ML estimates for possibly hypothetical materials (not calculations).

When Se-site H (HSe) in Bi₂Se₃ (bismuth selenide) (space group #166) (at the defect's most favorable μ limit) is calculated with ML-r²SCAN+rVV10 with HSE06 band edges (remark: further charges may be stable), the formation energy with Fermi level in mid gap is 1.30 eV. We ran ML-r²SCAN with HSE06 band edges on Tm on Ca's site in Ca4Ta2O9 (space group P21/c) (in the growth that favours it most) (remark: further charges may be stable) and found that its formation energy with Fermi level in mid gap is -1.54 eV. We ran ML-r²SCAN with HSE06 band edges on Se-site N (NSe) in Pt₃Ta₂Se₈ (space group #55) (at the defect's most favorable μ limit) (remark: further charges may be stable) and found that its formation energy with Fermi level in mid gap is 2.50 eV. When a Cd interstitial (Cdᵢ) in Al₇GaO₁₂ (space group #148) is calculated with an ML model of the study of a defect (r²SCAN, against HSE06's band edges) (remark: further charges may be stable), the defect's formation energy in mid-gap, under the growth that favours it is 7.43 eV. When Se-site Sb (SbSe) in MgSe (magnesium selenide) (space group #225) (at the defect's most favorable μ limit) is calculated with ML-r²SCAN with HSE06 band edges (remark: further charges may be stable), the formation energy with Fermi level in mid gap is 1.28 eV. We ran an ML model of the study of a defect (r²SCAN, against HSE06's band edges) on Mg-site Al (AlMg) in RuMg₃I₈ (space group #166) (remark: further charges may be stable) and found that its defect's formation energy in mid-gap, under the growth that favours it is 1.25 eV. When a H interstitial (Hᵢ) in Hf₂N₂Te (space group #11) is calculated with an ML model of the study of a defect (r²SCAN+rVV10, against HSE06's band edges) (remark: further charges may be stable), the defect's formation energy in mid-gap, under the growth that favours it is 1.35 eV. When O-site Cl (ClO) in In₃TlK₂O₆ (space group #12) (at the defect's most favorable μ limit) is calculated with ML-r²SCAN with HSE06 band edges (remark: further charges may be stable), the formation energy with Fermi level in mid gap is 2.21 eV. When Mg on Ga's site in GaP (space group P63mc) is calculated with an ML model of the study of a defect (r²SCAN, against HSE06's band edges) (remark: further charges may be stable), the defect's formation energy in mid-gap, under the growth that favours it is 0.28 eV. We ran ML-r²SCAN with HSE06 band edges on Si on N's site in Zn4Si21Ge7N40 (space group Pc) (in the growth that favours it most) (remark: further charges may be stable) and found that its formation energy with Fermi level in mid gap is 6.30 eV. When an I interstitial (Iᵢ) in GdNaRbCsI₆ (space group #1) (at the defect's most favorable μ limit) is calculated with ML-r²SCAN+rVV10 with HSE06 band edges (remark: further charges may be stable), the formation energy with Fermi level in mid gap is 0.97 eV. We ran ML-r²SCAN+rVV10 with HSE06 band edges on Sb-site Sn (SnSb) in AuNa₂Sb (space group #63) (at the defect's most favorable μ limit) (remark: further charges may be stable) and found that its formation energy with Fermi level in mid gap is 0.61 eV.